A fitted model's guesses (not first-principles results).

YGe on 6H-SiC(000-1)
functional: ML-r²SCAN
interfacial energy γ: 1.8 J m⁻²